HfNi2Sn2 (No. 129); ML-r2SCAN; enthalpy of formation -0.21 eV atom⁻¹
Sr2Ca3O10(001) slab (No. 142); ML-r2SCAN+rVV10; E_vac − E_VBM 4.88 eV
NH3 (No. 58), calculated at 300 K; ML-r2SCAN; lattice contribution to thermal conductivity in the isotopically pure limit 6.7 W m-1 K-1
InAl3S4 (P2/m), S on Al's site; ML-HSE06 (remark: further charges may be stable); (0/+) level relative to the valence band maximum 0.53 eV
HgNiSe2 (No. 70), neutral V_Se center, Se-rich limit; ML-r2SCAN; E_form 1.53 eV
Ti3TaTe2O (No. 227); ML-r2SCAN; compression modulus 124 GPa
C6H10TbN3O11P2 (No. 15); ML-HSE06 (remark: 4f levels left out); estimated energy gap 5.17 eV
non-crystalline Si0.5Al0.43B0.07O1.62N0.09; ML-r2SCAN+rVV10 (remark: a learned potential made the glass); formation energy E_f -2.89 eV atom⁻¹
Mg2SiSe4 (No. 62), Br_Se center; ML-r2SCAN with HSE06 band edges (remark: further charges may be stable); (-/0) level relative to the valence band maximum 2.45 eV
non-crystalline Ge0.64Ta0.26Al0.1O1.78N0.2; an ML model of a learned potential; dens. 4.50 g/cm3
non-crystalline In2O3-SnO2-GeO2 (molar ratio 34.2:56.4:9.4); ML-r2SCAN+rVV10 (remark: a learned potential made the glass); dens. 6.61 g/cm3
Nb20WO53 (No. 83); ML-r2SCAN; r2SCAN-calculated ε_inf 5.35
Mg4GeO6 (C222); ML-r2SCAN, quasi-harmonic to first order; average linear CTE at 300 K (r2SCAN) 9.7 ppm/°C
In0.875Al0.125P/GaAs0.875P0.125 on GaAs(001); ML-HSE06 with spin–orbit coupling (remark: this method failed a lab check); valence-band offset (In0.875Al0.125P minus GaAs0.875P0.125) -0.36 eV
amorphous Sr64Sb36 oxide; ML-r2SCAN (remark: a learned potential made the glass); energy of formation -2.60 eV atom⁻¹
CdSeCl2F2(100) slab (No. 109); ML-r2SCAN; E_vac − E_VBM 7.20 eV
Ba2ZnIrO6 (P-1); ML-r2SCAN (remark: without LO-TO splitting); maximum zone-center phonon frequency (no LO-TO splitting) 746 cm⁻¹
RbNi2P2 (No. 164); ML-r2SCAN; estimated energy gap 0.00 eV
La (No. 194), dilute limit of Al doping; ML-r2SCAN; E_sol relative to the pure solute element -0.65 eV
N in Cu at 450 K; ML-r2SCAN; grain boundary segregation free energy -0.66 eV
Na6In4Ge3I4Br8 (No. 166); ML-QSGW; estimated energy gap 2.28 eV
non-crystalline SiO2-B2O3-La2O3 (molar ratio 81.7:13:5.3); ML-r2SCAN+rVV10 (remark: a learned potential made the glass); dens. 2.58 g/cm3
F-43m ZnS(110)/Pnma BaI2(100) heterostructure; ML-r2SCAN+rVV10 with HSE06 band edges; valence-band offset (ZnS minus BaI2) 0.23 eV
Cu2HgGeS4(120) slab (No. 31), from the bulk band edges; ML-r2SCAN+rVV10; E_vac − E_VBM 5.13 eV